Task: estimate the ML-r2SCAN+rVV10 result for R-3 NaBiO3(0001) on Pbam PbZrO3(100).
Answer: interface dipole barrier -1.07 eV

Task: estimate the ML-r2SCAN+U and HSE06 result for RaRuTeO6 (P312).
Answer: magnitude of the piezoelectric charge constant under hydrostatic pressure 0.00 pC/N

Task: estimate the ML-DFT-r2SCAN result for hafnium palladium iridium antimonide (Hf₂Pd₂IrSb) (R3).
Answer: maximum longitudinal piezoelectric strain constant 2.6 pC/N

Q: What does ML-DFT-r2SCAN give for the Y-Pt-Pd compound Y₂PtPd (Amm2)?
A: The −ε′/ε″ (633 nm) is 0.07.

Q: What does ML-DFT-r2SCAN give for the Mg-Pt-Zn compound Mg₃Pt₄Zn₄ (Immm)?
A: The magnetization M is 0.000 μ_B/atom.

Q: What does ML-DFT-r2SCAN give for the Ni-Sc-Au compound Ni₂ScAu (P6₃/mmc)?
A: The imaginary part of the dielectric constant due to interband transitions at 1.5 eV is 31.4.

Task: estimate the ML-HSE06 + SOC result for the junction between Cd₀.₈₇₅Mg₀.₁₂₅S₀.₈₁₂₅Se₀.₁₈₇₅ and InP, pseudomorphic on CdSe(110).
Answer: estimated energy gap of InP 0.86 eV

Task: estimate the ML-DFT-r2SCAN result for MgHf4Ir5 (P4/mmm).
Answer: longitudinal wave speed cL 4.06 km s⁻¹